Estimates, from a fitted model

For each compound: ML-estimated average volume per atom [Å³/atom]; ML-estimated Young's modulus [GPa]
Ba2 Ge6 Se11, 27.4 39.1
Tl0.98Zn4.02Ba2Ca3O11, 13.95 128
ZnTl2(PS3)2, 24.3 31.2
B3 O10 Sr4 Tb1, 13.66 99
Ga2 K2 Ta2 Te9, 33.4 24.0
tetragonal Li1 O8 V4 [I4/m, no. 87], 10.38 144
As2 Ca1 F12, 14.36 22.9
Cl6 Cs3 In1, 35.0 16.0